Approximate values from a learned model for materials that may not exist:

Within ML-DFT (r2SCAN), Sc₄Rh₅Zn (space group P4/mmm) is found to have a reflectance (dip in reflectance) of 32.3 %.
Sc₄Al₃Pd₄Pt (space group R-3m) was studied in ML-DFT (r2SCAN), where its reflectance (dip in reflectance) equals 37.9 %.
Au3Bi2 (space group Ibam) was studied in ML-DFT (r2SCAN), where its reflectance (dip in reflectance) equals 60.9 %.
TiMn₂Al₆Ru (space group F-43m) was studied in ML-DFT (r2SCAN), where its reflectance (dip in reflectance) equals 46.8 %.
Ge2BAsIr4 (space group Amm2) was studied in ML-DFT (r2SCAN), where its reflectance (dip in reflectance) equals 43.6 %.
YCuAlGe₂ (space group P3m1) was studied in ML-DFT (r2SCAN), where its reflectance (dip in reflectance) equals 42.0 %.
Within ML-DFT (r2SCAN), LaMn₂AgP₂ (space group P-3m1) is found to have a reflectance (dip in reflectance) of 38.3 %.
In₃Sn₁₀Ge₃Te₁₄ (space group P2/c) was studied in ML-r²SCAN+rVV10, where its reflectance (dip in reflectance) equals 65.6 %.
Within ML-DFT (r2SCAN), Pt₄Co₃Ga (space group P4/mmm) is found to have a reflectance (dip in reflectance) of 56.9 %.
Within ML-DFT (r2SCAN), LaGa2 (space group Fd-3m) is found to have a reflectance (dip in reflectance) of 58.0 %.
Y₃HfGeSi₇ (space group Pmm2) was studied in ML-DFT (r2SCAN), where its reflectance (dip in reflectance) equals 48.5 %.
La₃Sr₁₁ (space group Immm) was studied in ML-DFT (r2SCAN), where its reflectance (dip in reflectance) equals 52.5 %.
Ta₈CP₃Ba₄ (space group R-3m) was studied in ML-DFT (r2SCAN), where its reflectance (dip in reflectance) equals 39.4 %.
Within ML-DFT (r2SCAN), Sr₃Cu₂Si₆Pd₄ (space group P-3m1) is found to have a reflectance (dip in reflectance) of 35.2 %.
Within ML-DFT (r2SCAN), HfNb₄Cr₁₈Mo₆Pt₃ (space group Cmce) is found to have a reflectance (dip in reflectance) of 57.2 %.
Sc₃V₂CNCl₄ (space group C2/m) was studied in ML-DFT (r2SCAN), where its reflectance (dip in reflectance) equals 26.8 %.